A machine-learned model estimated all of the following values to approximate the stated functional; they are not calculations or measurements. Some random noise has been added.

Here the dopant segregation energy for carbon at an interstitial site located at the Si(001)/Ni<sub>5</sub>Ga<sub>3</sub> (relaxed from COD 1523251) boundary (remark: an idealized interface) is given by ML-estimated r2SCAN as -1.70 eV.
The ML-estimated r2SCAN+rVV10 result for the relaxed work of adhesion of the Au(001)/NaCl(110) boundary decorated with 6.1 aluminum atoms per square nanometre (remark: this method failed a lab check: a work of adhesion's change between two substrates) is about 0.8 J/m2.
For Ni(111) deposited over an amount of carbon equivalent to 0.46 ML on SnO<sub>2</sub>(100) (remark: this method failed a lab check: a work of adhesion's change between two substrates), ML-estimated r2SCAN+rVV10 gives the impurity-modified work of separation as 1.4 J/m2.
In this work, the binding energy E_b (neutral pair from neutral constituents, positive means attraction) for the Cl-Ni pair (Cl_O–Ni_i) in rutile GeO2 at the ML-estimated HSE06 level is -0.4 eV.
We consider sulfur substituting for Si at the boundary between SiGe(110) and a film of V<sub>3</sub>Ge (remark: an idealized interface), for which the ML-estimated r2SCAN best-site segregation energy (interface minus semiconductor interior) is about -2.4 eV.
According to ML-estimated HSE06, the binding energy of the complex for neutral pair from neutral constituents (positive if bound) for Ba_Sc-Si_O in C-type scandium sesquioxide equals 1.4 eV.
[ML-estimated HSE06] The binding energy (neutral pair relative to its separate neutral parts, positive if bound) for the V_Mo defect and an adsorbed copper atom side by side in 1L MoTe<sub>2</sub> is 2.4 eV.
Our ML-estimated HSE06 estimate of the binding energy of the complex (neutral pair from neutral constituents, positive means attraction) for interstitial Co next to interstitial S in diamond-cubic Ge (Fd-3m) is 1.2 eV.
Method: ML-estimated r2SCAN; property: film-substrate work of separation (including relaxation, with the impurity remaining on the surface where it is more stable); structure: Sr(111) in contact with W<sub>2</sub>B(101) across an interface containing boron at 1.88 monolayer coverage (remark: not checked against measurements); value: about 2.5 J/m2.
Estimated E_bind for neutral defects (energy released on pairing) for a Fe dopant on a Ce site paired with a Na dopant on a Ce site in fluorite ceric oxide (ML-estimated HSE06): 0.7 eV.
As for the vacancy-centred BBe2V cluster in diamond-cubic Ge (Fd-3m, No. 227), the total complex binding energy (summed formation energies of the neutral constituents minus that of the neutral cluster) with ML-estimated HSE06 comes out at 1.3 eV.
Result for one tungsten atom in an interstitial position placed at the Nb<sub>3</sub>Rh-on-Si(110) interface (remark: an idealized interface), ML-estimated r2SCAN level, bulk-to-interface transfer energy (dopant energy at the best interface site minus that in the semiconductor): -2.72 eV.
In ML-estimated HSE06, the interstitial trapping energy (energy before capture minus energy after, neutral charge states throughout) associated with the TeV complex in diamond-cubic Ge (Fd3̄m) after capturing an interstitial sodium atom is 1.36 eV.
Based on ML-estimated HSE06, the complex binding energy for neutral pair from neutral constituents (positive if bound) for Zn on Si's site next to interstitial Pt in zinc-blende SiGe (F-43m, an ordered alloy) is estimated at 1.54 eV.
In the case of substitutional beryllium on the Si site at the interface of Si(001) with an overlayer of Mo<sub>3</sub>Ga (remark: an idealized interface), the interface segregation energy (lowest-energy interface site minus semiconductor bulk site) from ML-estimated r2SCAN is -2.3 eV.
In the case of the Co<sub>Ga</sub>-Fe<sub>i</sub> associate in beta-Ga<sub>2</sub>O<sub>3</sub> (C2/m), the association energy (neutral defects, energy released on pairing) from ML-estimated HSE06 is 0.6 eV.
Our ML-estimated HSE06 estimate of the binding energy Eb (energy released on pairing) for neutral defects for the N-As pair (N_i–As_Ge) in α-germanium is about 1.11 eV.
